compound & symmetry & theory & formation energy with SOC [eV/atom] \\
\hline
FeNb3Tl4 & P4/mmm & ML-r²SCAN & 0.16 \\